Estimates for ideal, clean interfaces

the interface between Zn(0001) and B-terminated ScB$_2$(0001) was studied in ML-predicted r2SCAN+rVV10 (remark: this method has passed no lab check, and failed one on pairs that react), where its work of separation equals 2.4 J m-2.